compound, space group, theory, enthalpy of formation [eV atom⁻¹]
Ba3CeZr2O9, C2/c, ML-r2SCAN meta-GGA, -3.54